Pb2PtN2H8Cl2 in P-1; ML-r²SCAN+rVV10; hole mass 1.10 m_e
cadmium beryllium sulfide (CdBeS2) in I-42d; ML-r2SCAN; hole mass 0.91 m_e
ZnPdTeO6 in P42nm; ML-r²SCAN+rVV10; hole mass 3.8 m_e
PbMn2(HPO4)(PO4)(OH)·H2O in P2_1/m; ML-r²SCAN+U; hole mass 11.4 m_e
C6H12PN3 in R3m; ML-r²SCAN+rVV10; hole mass 3.3 m_e
PbOsRb2Br8Cl2 in C2/m; ML-r²SCAN+rVV10; hole mass 2.88 m_e
C32H28N6NiO4 in P-1; ML-r²SCAN+rVV10; hole mass 13.1 m_e
cesium potassium rubidium hydride (Cs2K2Rb2H7) in Cm; ML-r²SCAN+rVV10; hole mass 2.09 m_e
AlGaBN3 in Pmm2; ML-r2SCAN; hole mass 1.11 m_e
HgCsSiTe3 in C2/m; ML-r²SCAN+rVV10; hole mass 0.86 m_e
Te12H11N3O3 in P-1; ML-r²SCAN+rVV10; hole mass 0.87 m_e
BaCr2Te4O12 in P-1; ML-r²SCAN+U; hole mass 10.5 m_e
sodium lithium beryllium fluoride (Na2Li4Be3F12) in Cmcm; ML-r2SCAN; hole mass 12.1 m_e
potassium lithium niobium selenide (K2LiNbSe4) in Fddd; ML-r²SCAN+rVV10; hole mass 1.48 m_e
C17H40N8O10 in C2; ML-r²SCAN+rVV10; hole mass 15.2 m_e
Cs2Li4H3Au3Cl18 in R3; ML-r²SCAN+rVV10; hole mass 7.6 m_e